Machine-learning estimates, not calculations

At the ML-predicted HSE06 level, the (Mg_Hf–Fe_Hf) defect complex in polar orthorhombic HfO2 in Pca2_1, no. 29 (remark: shallow levels aren't counted) shows a (3−/4−) transition level above the valence band of 3.76 eV.
At the estimated HSE06 level, the (O_Si–Bi_C) defect complex in 4H-CSi (remark: shallow levels aren't counted) shows a (0/1−) acceptor level above the valence band of 2.28 eV.